Machine-learning estimates, not calculations

{"compound": "monoclinic HfO2", "space_group": "P21/c", "system": "F on O's site next to La on Hf's site", "method": "surrogate HSE", "remark": "shallow levels aren't counted", "transition level above valence band (+2/+1) [eV]": 0.2}
{"compound": "quartz (silica)", "space_group": "P3221", "system": "Y_Si-N_O pair", "method": "ML-HSE", "remark": "shallow levels aren't counted", "transition level above valence band (+3/+2) [eV]": 0.46}
{"compound": "silicon", "system": "Pd_Si-Au_Si pair", "method": "ML-predicted HSE", "remark": "shallow levels aren't counted", "transition level above valence band (+1/0) [eV]": 0.33}
{"compound": "aluminum nitride", "system": "Fe_i-Mg_Al pair", "method": "surrogate HSE", "remark": "shallow levels aren't counted", "transition level above valence band (0/-1) [eV]": 4.08}
{"compound": "m-zirconia", "system": "Ta_Zr-B_Zr pair", "method": "ML-HSE", "remark": "shallow levels aren't counted", "transition level above valence band (0/-1) [eV]": 4.78}